Machine-learning estimates, not calculations

We ran ML-estimated HSE06 on vacancy-mediated bromine diffusion on the germanium sublattice in diamond-cubic germanium (Fd-3m) (-1 charge state) and found that its migration barrier is 1.36 eV.
When the (Co<sub>Si</sub> + Pt<sub>Si</sub>) complex in diamond cubic silicon is calculated with ML-HSE06 (remark: shallow levels aren't counted), the (-/0) charge transition level above the VBM is 0.75 eV.
We ran ML-HSE06 on the (In<sub>Ga</sub> + Sn<sub>Ga</sub>) complex in zinc-blende gallium arsenide and found that its pairing energy (energy released on pairing) for Fermi level in the middle of the gap is -0.02 eV.
We ran ML-r²SCAN on diffusion of interstitial manganese in bixbyite indium oxide (Ia-3) (+1 charge state) and found that its migration barrier is 0.83 eV.